Compound, Symmetry, Case, Theory, Remark, Result
RbBr(100) [Fm-3m]/InGaZnO4(11-20) [R3m], -, -, ML-r2SCAN+rVV10 with HSE06 band edges, -, barrier height for holes going from RbBr to InGaZnO4 -0.52 eV
amorphous Si46La36Sr18 oxide, -, -, ML-r2SCAN, a learned potential made the glass, energy of formation -3.34 eV atom⁻¹
Ag6PdNi, R-3m, -, ML-r2SCAN, -, plasma frequency ωp 6.06 eV
BaSr2AlO4F, I4/mcm, "Si on Al's site, in the growth that favours it most", ML-r2SCAN with HSE06 band edges, further charges may be stable, formation energy with the Fermi level at midgap -0.66 eV
LaNiPt4, P6/mmm, -, ML-r2SCAN, -, predicted bandgap energy 0.00 eV
"β-Ga2O3/β-Al1.5Ga0.5O3 heterostructure, (010) orientation, at the in-plane lattice constant of β-Ga2O3", -, -, an ML model of a dielectric-dependent hybrid + SOC, this method failed a lab check, barrier height for holes going from β-Ga2O3 to β-Al1.5Ga0.5O3 0.13 eV
"In0.625Ga0.375As0.875Sb0.125/In0.75Al0.25As0.75P0.25 heterostructure, (110) orientation, at the in-plane lattice constant of InP", -, -, ML-HSE06 + SOC, this method failed a lab check, barrier height for holes going from In0.625Ga0.375As0.875Sb0.125 to In0.75Al0.25As0.75P0.25 0.42 eV
(01-15)-oriented Tl2Ba5F12 surface, R-3m, -, ML-r2SCAN+rVV10, -, ionisation energy 5.70 eV
RhSbSe, P213, Br_Se center, ML-r2SCAN with HSE06 band edges, further charges may be stable, (+1/0) level relative to the valence band maximum 1.15 eV
Ni6AgMg5, P6/mmm, -, ML-r2SCAN, -, bulk modulus B 107 GPa
V(110)/wurtzite-structured GaN(10−10), -, -, ML-r2SCAN+rVV10 with HSE06 band edges, -, Schottky barrier height for electrons 0.95 eV
NiSi2(110) contact to monolayer GeS, -, -, ML-r2SCAN+rVV10, -, unrelaxed work of adhesion 0.62 J/m2